Within ML-r2SCAN, Mg7Sc8Ti32In16Ga (Cmmm, orthorhombic) is found to have a longitudinal elastic wave velocity (v_l) of 5.37 km s⁻¹.

Within ML-r2SCAN, LaPdGaC (P4/nmm, tetragonal) is found to have a longitudinal elastic wave velocity (v_l) of 4.70 km s⁻¹.

Within ML-r2SCAN, Ba3Sc6Sn5RhAu2 (P-62m) is found to have a longitudinal elastic wave velocity (v_l) of 3.85 km s⁻¹.

Within ML-r2SCAN, Dy3Al4Ga3AgP2Pd2 (P4/mmm) is found to have a longitudinal elastic wave velocity (v_l) of 4.92 km s⁻¹.

BaZnNpTe3 (Cmcm, orthorhombic) was studied in ML-r2SCAN+rVV10, where its longitudinal elastic wave velocity (v_l) equals 2.90 km s⁻¹.

Within ML-r2SCAN+rVV10, Ga2S3 (I41md, tetragonal) is found to have a longitudinal elastic wave velocity (v_l) of 4.33 km s⁻¹.

Within ML-r2SCAN, Sn3Te2SO3 (P-1, triclinic) is found to have a longitudinal elastic wave velocity (v_l) of 2.91 km s⁻¹.

Within ML-r2SCAN+rVV10, ScSn3Bi5 (R-3m) is found to have a longitudinal elastic wave velocity (v_l) of 2.80 km s⁻¹.

Within ML-r2SCAN+rVV10, GaRu4Te8 (F-43m) is found to have a longitudinal elastic wave velocity (v_l) of 3.71 km s⁻¹.

Within ML-r2SCAN, Sr2RhAl3 (C2/c) is found to have a longitudinal elastic wave velocity (v_l) of 4.85 km s⁻¹.

DyTeF (P4/nmm) was studied in ML-r2SCAN, where its longitudinal elastic wave velocity (v_l) equals 3.92 km s⁻¹.

Within ML-r2SCAN, PtPdAl (C2/m, monoclinic) is found to have a longitudinal elastic wave velocity (v_l) of 4.79 km s⁻¹.

Within ML-r2SCAN+U, Ba3NiTa2O9 (P-3m1, trigonal) is found to have a longitudinal elastic wave velocity (v_l) of 5.85 km s⁻¹.

Ca2NiZn4Sn2 (I4/mmm, tetragonal) was studied in ML-r2SCAN, where its longitudinal elastic wave velocity (v_l) equals 4.07 km s⁻¹.

Within ML-r2SCAN, AlNiAgIr (P4/mmm, tetragonal) is found to have a longitudinal elastic wave velocity (v_l) of 4.94 km s⁻¹.

Within ML-r2SCAN, CrBe5Ir2 (I4/mmm, tetragonal) is found to have a longitudinal elastic wave velocity (v_l) of 6.06 km s⁻¹.

K2Li(NH2)3 (P42/m) was studied in ML-r2SCAN, where its longitudinal elastic wave velocity (v_l) equals 4.76 km s⁻¹.

La8Ni2N (C2/m, monoclinic) was studied in ML-r2SCAN, where its longitudinal elastic wave velocity (v_l) equals 2.73 km s⁻¹.

Within ML-r2SCAN, Sc2Bi3SbO9 (R3, rhombohedral) is found to have a longitudinal elastic wave velocity (v_l) of 3.83 km s⁻¹.

GaAl2 (Fddd, orthorhombic) was studied in ML-r2SCAN, where its longitudinal elastic wave velocity (v_l) equals 5.03 km s⁻¹.

Mg3WO6 (Ia-3, cubic) was studied in ML-r2SCAN, where its longitudinal elastic wave velocity (v_l) equals 6.93 km s⁻¹.

MgCu(SO4)2 (R-3m, rhombohedral) was studied in ML-r2SCAN+U, where its longitudinal elastic wave velocity (v_l) equals 6.24 km s⁻¹.

Within ML-r2SCAN+rVV10, Y6Ge3TeSe2 (C2/m, monoclinic) is found to have a longitudinal elastic wave velocity (v_l) of 4.84 km s⁻¹.

Within ML-r2SCAN, NbRhGa (P63/mmc, hexagonal) is found to have a longitudinal elastic wave velocity (v_l) of 5.56 km s⁻¹.